# Values estimated by a neural network

formula, space group, theory, result
LaAs3O9, "P2_1/m, no. 11", ML-HSE06, magnetic moment 0.00 μB per atom
Zr2Zn2Sn, P-62m, ML-r²SCAN, imaginary part of the dielectric constant at a wavelength of 633 nm 21
Sn4SCl6, "Cm, no. 8", ML-r2SCAN+rVV10, predicted dE_g^dir/d ln V 1.7 eV
Al2Co15Ag3Ir3W2, "C2/m, no. 12", ML-r²SCAN, solar absorptance of an opaque sample 37 %
EuAu2O4Br, "P4/mmm, no. 123", ML-r²SCAN, hole effective mass mh* in the (001) plane 2.8 mₑ
Y6TeSe5, "C2/m, no. 12", ML-r²SCAN, "vF,rms 5.3 ×10⁵ m/s"
MnRh4Ga3, "R-3m, no. 166", ML-r²SCAN, density of states at the Fermi level 0.19 per eV per atom
YRu4P2, "P4_2/mnm, no. 136", ML-r²SCAN, product of electrical resistivity ρ and carrier mean free path λ 16 ×10⁻¹⁶ Ω m²
InSiAs, "Imm2, no. 44", ML-r2SCAN+rVV10, hole mass parallel to the c-axis 0.4 mₑ
Pd3Se4, "R-3m, no. 166", ML-r2SCAN+rVV10, Re(ε) at 633 nm -15
C14H20BN, "P2_1/m, no. 11", ML-r2SCAN+rVV10 shifted to the HSE06 gap, long-wavelength Δn 0.20
Ca5Y6Te3Se8, "I4mm, no. 107", ML-r²SCAN, imaginary part of the dielectric constant at a wavelength of 633 nm 2